Output of a DFT surrogate for known or invented materials:

[ML-r2SCAN meta-GGA] AlNb3O6 [P-62m], (10-10) surface, from the bulk band edges: IP = 4.19 eV
[ML-DFT (PBEsol)] tetragonal Ga4Ti2Zr [I4/mmm, No. 139], (301)-oriented surface: E_surf = 1.79 J/m²
[ML-r2SCAN meta-GGA] orthorhombic Co3Ni6Pd3Sn8 [Pmmn, No. 59]: bulk modulus K = 137 GPa
[ML-r2SCAN+U] Cu6FeSbO8 [C2/m]: estimated band gap Eg = 0.68 eV
[ML-r2SCAN meta-GGA] hexagonal CrLa2Pt4Sn3 [P63/mmc, No. 194]: plasma energy = 2.78 eV
[ML-r2SCAN meta-GGA] HfVIrAl [F-43m], (331) surface: E_surf = 2.35 J/m²
[ML-r2SCAN+rVV10] tetragonal Ge2RuY [I41/amd, No. 141]: bulk modulus K = 126 GPa
[ML-HSE06 + spin-orbit coupling] GaAs0.5Sb0.5/Cd0.1875Mg0.8125S on GaAs(001) (remark: this method failed a lab check): valence band offset ΔEv (positive if lower in Cd0.1875Mg0.8125S) = 2.54 eV
[ML-HSE06 hybrid DFT] triclinic B7C32Ge24W [P1, No. 1]: estimated band gap Eg = 1.22 eV
[ML-r2SCAN meta-GGA] cubic AgGeLaSr [F-43m, No. 216]: plasma energy = 2.18 eV
[ML-r2SCAN+rVV10 with HSE06 band edges] Re(0001) on SiO2(0001) (quartz structure): Ec − EF at the interface = 2.68 eV
[ML-r2SCAN meta-GGA] MgZnO2 [P3m1], neutral Zn vacancy, Zn-rich: defect formation energy = 6.48 eV
[ML-r2SCAN+U] monoclinic Ac2O6Rb3Y [C2/m, No. 12]: E_f = -2.86 eV atom⁻¹
[ML-r2SCAN+rVV10] MoSi2 (001) covered by Ru (0001) (remark: this method failed a lab check): work of separation W_sep = 4.87 J/m²
[ML-RPBE] cubic Cu2GaTi [Fm-3m, No. 225], (110)-oriented surface: DFT (RPBE) adsorption energy for O* = -1.83 eV
[ML-r2SCAN meta-GGA] tetragonal InTiZn2 [P4/mmm, No. 123], interchange of one Ti atom and one In atom, charge: 0: energy cost of swapping two nearby atoms = 1.56 eV
[ML-HSE06 hybrid DFT] monoclinic Al7InN8 [Cm, No. 8], N on the Al site (NAl) (remark: further charges may be stable): (0/1−) CTL above the VBM = 2.53 eV
[ML-HSE06 hybrid DFT] rhombohedral Cu3ScY3 [R-3, No. 148]: estimated band gap Eg = 0.00 eV
[ML-r2SCAN meta-GGA] monoclinic NOSb [P21/c, No. 14], neutral O vacancy (VO), at the O-rich extreme: defect formation energy = 2.77 eV
[ML-r2SCANh] rhombohedral MgN2Th [R-3m, No. 166]: εs = 44.3
[ML-HSE06 hybrid DFT] monoclinic BaMgO6ThTi [Pc, No. 7]: clamped-ion dielectric permittivity ε(∞) = 4.37
[ML-r2SCAN meta-GGA] C4H4F3LiO6S [P21/c]: directionally averaged lattice thermal conductivity κl at 300 K for a monoisotopic composition (Peierls–Boltzmann equation, r2SCAN) = 1.08 W m-1 K-1
[ML-r2SCAN+rVV10] a-Ti0.49Ge0.39Ta0.12O2.06 (remark: a learned potential made the glass): formation energy = -2.63 eV atom⁻¹
[ML-r2SCAN meta-GGA] tetragonal CLuNi [P42/mmc, No. 131]: plasma energy = 3.85 eV